crystal & symmetry & system & theory & remark & result \\
\hline
cubic ZrW & Fd$\bar{3}$m, #227 & Zr–W exchange defect, charge: 0 & ML-r2SCAN & - & energy to exchange two nearby atoms 0.3 eV \\
rhombohedral HgGa$_{4}$As$_{4}$Se & R3m, #160 & Li at an interstitial site ($\mathrm{Li_{i}}$), growth conditions giving the lowest defect formation energy & ML-r²SCAN+rVV10 with HSE06 band edges & further charges may be stable & formation energy with Fermi level in mid gap 0.7 eV \\
TiN(001) on Pb-ended PbTiO3(100) (tetragonal perovskite structure) & - & - & ML-r²SCAN+rVV10 with HSE06 band edges & - & electron barrier 0.5 eV \\
Ca$_{0.5}$Pb$_{0.5}$HfO$_{3}$–LaSc$_{0.75}$Y$_{0.25}$O$_{3}$ heterointerface, (001) orientation, at the in-plane lattice constant of PbSnO$_{3}$ & - & - & an ML model of a dielectric-dependent hybrid + spin-orbit coupling & this method failed a lab check & electron barrier from the first layer into the second 0.9 eV \\
KV3O8 & P21/m & - & ML-r2SCAN & - & electronic permittivity by r2SCAN 4.3 \\
a-Ge–Sb–Te (18 at.% Ge, 50 at.% Sb and 32 at.% Te) & - & - & ML-r²SCAN+rVV10 & a learned potential made the glass & Young's modulus 29 GPa \\
orthorhombic Y$_{6}$Mn$_{2}$Pt & Immm, #71 & - & ML-r2SCAN & - & shear modulus 26 GPa \\
Hf4ZrIn & C2/m & (131) surface & ML-r2SCAN & - & surface energy 1.7 J/m2 \\
cubic Sr$_{3}$Ca$_{6}$MgZn$_{2}$O$_{12}$ & Fm$\bar{3}$m, #225 & - & ML-HSE06 & - & electronic permittivity 3.5 \\
Ni3Sn3Nb2O16 & P1 & - & ML-r²SCAN+U & - & shear modulus 75 GPa \\
AlP/In0.4375Al0.5625As on In0.4375Ga0.5625As(001) & - & - & ML-HSE06 + spin-orbit coupling & this method failed a lab check & electron barrier from the first layer into the second 0.4 eV \\
tetragonal Mn$_{2}$Zn$_{2}$Cu$_{2}$IrPt & P4/mmm, #123 & - & ML-r2SCAN & - & predicted band gap 0.0 eV \\